These calculated values have been blurred a little, so none is exact

compound; symmetry; system; method; remark; result
zinc-blende SiGe; -; vacancy left by a missing Ge atom in the first coordination shell of Sb occupying one Si site, an ordered alloy; approximate HSE06; "Sb_Si–v_Ge(0) can rearrange into a lower defect; Sb_Si–v_Ge can rearrange into a lower defect; v_Ge(0) can rearrange into a lower defect"; binding energy of the neutral pair 1.79 eV
rutile GeO2; -; gallium at a germanium site paired with a silicon atom occupying a germanium site; approximate HSE06; -; binding energy of the -1 complex 0.24 eV
polar orthorhombic HfO2; -; Si occupying one Hf site paired with Al occupying one Hf site at nearest-neighbour distance; approximate HSE06; -; binding energy of the pair in charge state -1 0.96 eV
HfZrO4; Pc; La on Hf's site next to a vacancy of O, an ordered alloy; approximate HSE06; the host may rearrange around La_Hf(+2); binding energy (positive if they attract) (Fermi level at the host's own trapped hole's level) 0.45 eV